Estimated by a model fitted to DFT

Ni3P (100) [I-4] grown on Y5Si3 (10-10) [P63/mcm]; surrogate r2SCAN+rVV10; work of interfacial separation: 3.68 J/m²
NdGa2 (0001) [P6/mmm] grown on GeTe (110) [Fm-3m]; surrogate r2SCAN+rVV10 (remark: this method failed a lab check: work of separation); work of interfacial separation: 1.9 J/m²